Estimated by a model fitted to DFT

With estimated r2SCAN+rVV10, we obtain for tetragonal Ti5Se4(110) on a trigonal BaMg2P2(10-11) substrate (remark: this method failed a lab check: work of separation) a work of separation of 0.8 J m⁻².
With estimated r2SCAN+rVV10, we obtain for hexagonal HfB2(10-11) on a rhombohedral CuAlO2(01-12) substrate (remark: this method failed a lab check: work of separation) a work of separation of 1.5 J m⁻².
Calculations on YSi(111) (CrB type) with a La(111) overlayer with estimated r2SCAN+rVV10 (remark: this method has passed no lab check, and failed one on pairs that react) yield a work of separation of 2 J m⁻².
Calculations on Al(111) on YF3(010) (β-YF3 structure) with estimated r2SCAN+rVV10 (remark: this method failed a lab check: a work of adhesion's change between two substrates) yield a work of separation of 0.3 J m⁻².
Calculations on Pm-3m LaMg(100) on Fm-3m ZrC(100) with estimated r2SCAN+rVV10 yield a work of separation of 1.8 J m⁻².
With estimated r2SCAN+rVV10, we obtain for η′-Cu6Sn5(100) on a hexagonal Ru(0001) substrate a work of separation of 3.1 J m⁻².
Calculations on orthorhombic BiVO4(010) on a trigonal BaSb2O6(10-11) substrate with estimated r2SCAN+rVV10 yield a work of separation of 0.9 J m⁻².
With estimated r2SCAN+rVV10, we obtain for rhombohedral Al2O3(01-12) on a tetragonal BaTe3(100) substrate a work of separation of 0.3 J m⁻².